Estimated by a model fitted to DFT

{"formula": "Cu3Au(111) on a cobalt monosilicide (001) substrate", "xc": "ML-predicted r2SCAN+rVV10", "remark": "this method has passed no lab check, and failed one on pairs that react", "interfacial cleavage energy [J m⁻²]": 2.9}
{"formula": "orthorhombic BaB2Se6(001)/cubic gallium arsenide (110) interface", "xc": "ML-predicted r2SCAN+rVV10", "work of separation (WoS) [J m⁻²]": 0.27}
{"formula": "cubic ScNi2(100)/cubic lead telluride (100) interface", "xc": "ML-predicted r2SCAN+rVV10", "remark": "this method failed a lab check: work of separation", "work of separation (WoS) [J m⁻²]": 1.97}
{"formula": "orthorhombic tungsten diphosphide (010)/trigonal CaZn2As2(10-11) interface", "xc": "ML-predicted r2SCAN+rVV10", "remark": "this method failed a lab check: work of separation", "work of separation (WoS) [J m⁻²]": 0.74}
{"formula": "cubic cobalt disilicide (111)/cubic praseodymium dihydride (111) interface", "xc": "ML-predicted r2SCAN+rVV10", "work of separation (WoS) [J m⁻²]": 2.8}
{"formula": "cubic nickel(100)/tetragonal Nb3Si2(100) interface", "xc": "ML-predicted r2SCAN+rVV10", "work of separation (WoS) [J m⁻²]": 4.83}
{"formula": "hexagonal hafnium(10-10)/cubic HoTl(100) interface", "xc": "ML-predicted r2SCAN+rVV10", "work of separation (WoS) [J m⁻²]": 2.94}
{"formula": "P6/mmm YGa2(11-20) on Cmcm ZrSi2(010)", "xc": "ML-predicted r2SCAN+rVV10", "work of separation (WoS) [J m⁻²]": 2.84}
{"formula": "P4/nmm LaSF(101) on P-3m1 CaZn2As2(10-11)", "xc": "ML-predicted r2SCAN+rVV10", "work of separation (WoS) [J m⁻²]": 0.7}
{"formula": "trigonal zirconium diselenide (0001)/monoclinic lutetium tantalate (010) interface", "xc": "ML-predicted r2SCAN+rVV10", "work of separation (WoS) [J m⁻²]": 0.31}
{"formula": "Pm-3m HfRu(100) on Pm-3m RbCaF3(100)", "xc": "ML-predicted r2SCAN+rVV10", "remark": "this method failed a lab check: work of separation", "work of separation (WoS) [J m⁻²]": 1.45}
{"formula": "R-3 Mo3Te4(10-11) on I-42m Cu2HgSiTe4(110)", "xc": "ML-predicted r2SCAN+rVV10", "remark": "this method failed a lab check: work of separation", "work of separation (WoS) [J m⁻²]": 0.66}